crystal	symmetry	functional	remark	result
(010)-oriented BiSc5Te4 surface	Immm	an ML model of the study of adsorption in HSE06 (starting from r2SCAN+rVV10's structures)	-	S adsorption energy (HSE06) -1.38 eV
amorphous Si63Sr29Mg8 oxynitride with 26% N	-	ML-r²SCAN	a learned potential made the glass	energy of formation (E_form) -2.54 eV atom⁻¹